Properties predicted by machine learning for materials that may not exist

- WB₂₆N₂₇ (space group #8): ML-r2SCAN+rVV10 volume 9.1 Å³/atom
- Zr₂Mg₃ZnGa₄ (space group #115): ML-r²SCAN volume 18 Å³/atom
- Ca₃Pd₈In (space group #160): ML-r²SCAN volume 18 Å³/atom
- Rb6Al4Tl12Si3O33 (space group P-31m): ML-r²SCAN volume 15 Å³/atom
- KSbBrH₃ (space group #2): ML-r²SCAN volume 23 Å³/atom
- TlAuP₄O₁₂ (space group #14): ML-r²SCAN volume 15 Å³/atom
- C₈H₁₆F₄O₂Te (space group #2): ML-r2SCAN+rVV10 volume 9.1 Å³/atom
- Sc6TaIn3C6Pb2 (space group P3m1): ML-r2SCAN+rVV10 volume 17 Å³/atom